# Machine-learning estimates for known or invented materials (not first-principles results)

ML-r2SCAN+rVV10 run on TiO2 (100) (P42/mnm) deposited on Mg3Nb6O11 (10-10) (P-3m1), lattice match 2 finished: interface dipole Δ = 1.5 eV
ML-r2SCAN+rVV10 run on Y3Ge5 (010) (Fdd2) deposited on SrZnF4 (001) (I41/a) finished: interface dipole Δ = -0.1 eV
ML-r2SCAN+rVV10 run on Ti2AlC (0001) (P63/mmc) deposited on LaOCl (001) (P4/nmm) finished: interface dipole Δ = 1.4 eV
ML-r2SCAN+rVV10 run on Hf5Te4 (110) (I4/m) deposited on LaCuOS (001) (P4/nmm) finished: interface dipole Δ = -0.5 eV
ML-r2SCAN+rVV10 run on Pt2Te3 (0001) (R-3m) deposited on AgInTe2 (001) (I-42d) finished: interface dipole Δ = -0.4 eV
ML-r2SCAN+rVV10 run on ErAs (100) (Fm-3m) deposited on Y3GaO6 (110) (Cmc21) finished: interface dipole Δ = 1.4 eV
ML-r2SCAN+rVV10 run on GaSe (0001) (P-6m2) deposited on Ag2ZnSnS4 (001) (I-42m), lattice match 2 finished: interface dipole Δ = -0.5 eV
ML-r2SCAN+rVV10 run on Ba2PbO4 (001) (I4/mmm) deposited on AlF3 (10-14) (R-3c), lattice match 2 finished: interface dipole Δ = -2.8 eV